Properties predicted by machine learning for possibly hypothetical materials (not first-principles results):

Calculations on Rb4Hg3Cl10 [I4/mmm] with ML-r2SCAN+SOC yield a spin splitting of the valence band of 0.0 meV.
With ML-r2SCAN+SOC, we obtain for hexagonal tellurium trioxide [P6_3, no. 173] a spin splitting of the valence band of 2.2 meV.
Calculations on trigonal Rb3FeZn2F9 [P-3m1, no. 164] with ML-r2SCAN+SOC yield a spin splitting of the valence band of 0.0 meV.
With ML-r2SCAN+SOC, we obtain for BaCu4BiB3Te9 [Pnma] a spin splitting of the valence band of 0.0 meV.
Calculations on tetragonal Sn5TeO4 [I4, no. 79] with ML-r2SCAN+SOC yield a spin splitting of the valence band of 13.4 meV.
Calculations on cubic sodium hexafluoroarsenate [Fm-3m, no. 225] with ML-r2SCAN+SOC yield a spin splitting of the valence band of 0.0 meV.
Calculations on cubic rubidium oxide [Pn-3m, no. 224] with ML-r2SCAN+SOC yield a spin splitting of the valence band of 0.0 meV.
With ML-r2SCAN+SOC, we obtain for monoclinic Rb2Cd3Cl8 [C2/m, no. 12] a spin splitting of the valence band of 0.0 meV.
With ML-r2SCAN+SOC, we obtain for orthorhombic Ca5Ge2Po2 [Cmce, no. 64] a spin splitting of the valence band of 0.0 meV.
With ML-r2SCAN+SOC, we obtain for triclinic Ba6MgW4O18 [P1, no. 1] a spin splitting of the valence band of 1.4 meV.
Calculations on orthorhombic Fr3Al2Sb3 [Cmcm, no. 63] with ML-r2SCAN+SOC yield a spin splitting of the valence band of 0.0 meV.
With ML-r2SCAN+SOC, we obtain for trigonal CsBi3S8 [P-3m1, no. 164] a spin splitting of the valence band of 0.0 meV.
Calculations on C12H14N2O6P [C2/c] with ML-r2SCAN+SOC yield a spin splitting of the valence band of 0.0 meV.
Calculations on orthorhombic BaTeP6H4O21 [Pna2_1, no. 33] with ML-r2SCAN+SOC yield a spin splitting of the valence band of 0.1 meV.
Calculations on tetragonal Tl4Cd3F10 [I4/mmm, no. 139] with ML-r2SCAN+SOC yield a spin splitting of the valence band of 0.0 meV.
Calculations on tetragonal Mg4Cd3Se2S5 [I-4m2, no. 119] with ML-r2SCAN+SOC yield a spin splitting of the valence band of 0.0 meV.
Calculations on rhombohedral KCsPb2Br6 [R3, no. 146] with ML-r2SCAN+SOC yield a spin splitting of the valence band of 38.1 meV.
With ML-r2SCAN+SOC, we obtain for monoclinic EuBeCl4 [Pc, no. 7] a spin splitting of the valence band of 2.8 meV.
Calculations on Ga6GeAs4Se5 [Imm2] with ML-r2SCAN+SOC yield a spin splitting of the valence band of 0.1 meV.
With ML-r2SCAN+SOC, we obtain for K2MgZnH6 [P2] a spin splitting of the valence band of 0.0 meV.
Calculations on tetragonal CsNaBa2P2 [P4mm, no. 99] with ML-r2SCAN+SOC yield a spin splitting of the valence band of 0.0 meV.
With ML-r2SCAN+SOC, we obtain for monoclinic C12H14N2O6S [C2/c, no. 15] a spin splitting of the valence band of 0.0 meV.
Calculations on hexagonal SrGeP2 [P-62c, no. 190] with ML-r2SCAN+SOC yield a spin splitting of the valence band of 0.0 meV.
With ML-r2SCAN+SOC, we obtain for orthorhombic Fr2SF8 [Imm2, no. 44] a spin splitting of the valence band of 0.4 meV.
With ML-r2SCAN+SOC, we obtain for orthorhombic Na3YSbAs [Immm, no. 71] a spin splitting of the valence band of 0.0 meV.
Calculations on NaGaO2 [Fd-3m] with ML-r2SCAN+SOC yield a spin splitting of the valence band of 0.0 meV.
Calculations on InOH [Cmcm] with ML-r2SCAN+SOC yield a spin splitting of the valence band of 0.0 meV.
Calculations on triclinic Ge8O7S [P-1, no. 2] with ML-r2SCAN+SOC yield a spin splitting of the valence band of 0.0 meV.
Calculations on tetragonal LiAgO [I4/mmm, no. 139] with ML-r2SCAN+SOC yield a spin splitting of the valence band of 0.0 meV.
With ML-r2SCAN+SOC, we obtain for Ba3PtSn2O9 [P-3m1] a spin splitting of the valence band of 0.0 meV.
Calculations on monoclinic silver fluorosulfate [C2/m, no. 12] with ML-r2SCAN+SOC yield a spin splitting of the valence band of 0.0 meV.